Approximate values from a learned model (not simulated directly):

| Crystal | Space group | System | Functional | Lattice thermal conductivity without isotope scattering [W m-1 K-1] |
|---|---|---|---|---|
| Zn$_{7}$Ni$_{8}$CoO$_{16}$ | No. 166 | temp. 300 K | ML-r²SCAN | 14.6 |
| Sr$_{2}$CaAs$_{2}$ | No. 36 | temp. 300 K | ML-r²SCAN+rVV10 | 1.69 |